Values estimated by a neural network for known or invented materials:

ML-DFT-r2SCAN run on Tb2Ir2Sn (space group C2/c, no. 15), V_Tb^0, Tb-rich finished: energy of formation = 3.39 eV